These calculated values have been blurred a little, so none is exact

m-HfO2, Lu_Hf substitutional defect immediately neighbouring the C_O substitutional defect / approximate HSE06 / binding energy for all-neutral constituents: 2.55 eV